Machine-learning estimates, not calculations

[ML-r2SCAN] CdTe (F-43m), Se migration by the vacancy mechanism, zinc-blende, on Te's site, paired with a vacancy of Te, charge +2: migration barrier = 1.43 eV
[ML-HSE06] HfZrO4 (Pc), N on O's site next to Y on Hf's site, an ordered alloy (remark: shallow levels aren't counted): 0/-2 thermodynamic level (from VBM) = 2.17 eV
[ML-HSE06] α-Al2O3 (R-3c), Ga on the Al sublattice directly beside the I-on-O substitution: binding energy for E_F pinned at mid-gap = 0.31 eV
[estimated r2SCAN] zinc-blende GaSb, interstitial Sr in charge state +2: kinetic barrier to long-range diffusion = 1.32 eV